Machine-learning estimates for possibly hypothetical materials.

LaTiFe (space group Imma) by ML-r²SCAN -> spin polarisation at Fermi level -12 %
Y8Ag2In (space group C2/m) by ML-r²SCAN -> universal anisotropy index 0.87